Predictions of a model fitted to DFT.

Task: estimate the ML-r2SCAN+rVV10 result for glassy Hf$_{28}$Sb$_{21}$Se$_{51}$ (at.%) (remark: a learned potential made the glass).
Answer: Young's modulus (Y) 44 GPa

Task: estimate the ML model of a dielectric-dependent hybrid+SOC result for a PbTiO$_{3}$/Ba$_{0.5}$Ca$_{0.5}$TiO$_{3}$ heterostructure, coherently strained to (001)-oriented NaNbO$_{3}$ (remark: this method failed a lab check).
Answer: valence band offset E$_{v}$(first layer) − E$_{v}$(second layer) 1.1 eV